rhombohedral InSe (0001) covered by cubic ZrMo₂ (111), fit 2; ML-r2SCAN+rVV10 (remark: this method failed a lab check); interfacial work of separation: 2.33 J/m²
Sr₂LaIr₉ (R-3m, rhombohedral), (0001) surface plane; ML-r²SCAN; adsorption energy E_ads of O at the r2SCAN level: -0.68 eV
cubic K₃OI (100) grown on monoclinic GdNbO₄ (010), fit 2; ML-r2SCAN+rVV10 with HSE06 band edges (remark: 4f levels left out); valence band offset (film relative to the substrate): 2.15 eV
Al₄Ga₂AgSn₃ (P3m1, trigonal); ML-r²SCAN; modulus of rigidity (G): 18.3 GPa
Cs₃RbTh₂I₄Cl₈ (P-1, triclinic); ML-HSE06; high-frequency dielectric constant: 2.93
SrSe (Fm-3m, cubic), (100) surface plane; ML-r²SCAN; valence band maximum below the vacuum level: 4.75 eV
glassy Si₀.₄₈La₀.₃₁Al₀.₂₁O₁.₀₃₉N₀.₄₆₇; ML-r2SCAN with HSE06's shift (remark: a learned potential made the glass; this method failed a lab check); estimated Eg (Tauc): 4.65 eV
Si₃SnO₈ (Cmm2, orthorhombic), temperature: 300; ML-r²SCAN; average LTC at 300 K excluding isotope scattering, from r2SCAN Boltzmann transport calculations: 15.8 W/(m·K)
KBa2V5O15 (Pc); ML-r²SCAN; effective hole mass: 12.5 m₀
GeMg (Pnma, orthorhombic), (001) surface plane; ML-r²SCAN; E_surf: 0.67 J/m²
largely disordered Be3W on amorphous Al2O3 with 7 O/nm² between them; ML-r²SCAN (remark: a learned potential made the glass); W_sep (unrelaxed): 2.19 J/m²
La (P6₃/mmc, hexagonal), Zn in dilute solid solution; ML-r²SCAN; solution energy referenced to the solute's elemental chemical potential: -0.20 eV
CuTe (R-3m, rhombohedral); ML-r2SCAN+rVV10; estimated band gap: 0.00 eV
Au₂CoSb (Fm-3m, cubic); ML-r²SCAN; estimated band gap: 0.00 eV
a-Ta₀.₈Al₀.₂O₂.₃ gate dielectric on GaAs; ML-r2SCAN with hybrid band edges (remark: a learned potential made the glass; this method failed a lab check); electron barrier height: 1.29 eV
Cs4Br3Cl (Cmmm); ML-HSE06; estimated band gap: 5.61 eV
H-terminated diamond (001)–MoRh₃ interface; ML-r2SCAN with HSE06 band edges (remark: this method failed a lab check); electron injection barrier: 4.70 eV
Ga2Si4O9 (P63/m), (12-30) surface; ML-r²SCAN; valence band maximum below the vacuum level: 5.78 eV
CsTlCuF6 (Imma); ML-r2SCAN+U; effective hole mass: 3.6 m₀
Sr₃Ca₂Bi₂Te₂Se₆ (P-1, triclinic), (110) surface plane; ML-r2SCAN+rVV10; valence band maximum below the vacuum level: 4.96 eV
AcIr₂In₂ (I4/mmm, tetragonal); ML-r²SCAN; average linear thermal expansion coefficient at 300 K: 10.2 10⁻⁶/K
GePtSO₂ (Immm, orthorhombic), O monovacancy (V(O)); ML-DD-RSH-CAM (remark: further charges may be stable); (0/-) acceptor level above the valence band: 1.98 eV
Cs₈TiP₄ (P4₂mc, tetragonal); ML-r²SCAN; high-frequency dielectric constant ε∞ (r2SCAN): 5.62
glassy Ge₃₉As₂₉Te₃₂ (at.%); an ML model of a learned potential; ρ_mass: 5.17 g/cm3